Estimates, from a fitted model

For each compound: ML-estimated band gap E_g [eV]; ML-estimated formation enthalpy [eV/atom]; ML-estimated compression modulus [gigapascals]; ML-estimated volume per atom [Å³]; ML-estimated thermal conductivity [W/(m K)]
NdAlPbO4 is 3.6 -2.9 110 13.8 2.23
Cd4Ga5KS12 is 2.9 -0.9 38 23 1.67
Dy4Bi3O10 is 2.9 -2.7 90 15.3 1.58
In0.2B0.8As is 1.6 -0.01 120 15.9 60
Ni0.96Al0.04O is 3.9 -1.3 190 9.1 19.0
La2Hg3TeCl8O5 is 3.4 -1.7 40 22 0.68
YCl1.8Br1.2 is 5.6 -2.5 17 32 1.55
Hg3Bi2(SeCl4)2 (C2/m, monoclinic) is 3.1 -0.79 25 27 0.391
Eu3Dy2P4S16 is 2.4 -1.4 40 23 1.27
LiNaCr2Se4 is 1.1 -1.0 53 19.4 1.78
Sr0.1Cu0.9F2 is 3.7 -2.1 75 11.9 2.19
Ga0.3Au0.7Br3 is 1.9 -0.43 10 33 0.53
Sb2Te2.06S0.94 (R-3m, rhombohedral) is 0.37 -0.16 42 30 0.97
Rb2Sn(AsSe3)2 (P-3) is 1.4 -0.63 20 30 0.70
As2BiS6Tl is 1.6 -0.25 26 24 0.60
PbTe0.5Se0.35S0.075O0.075 is 0.40 -0.44 45 30 0.86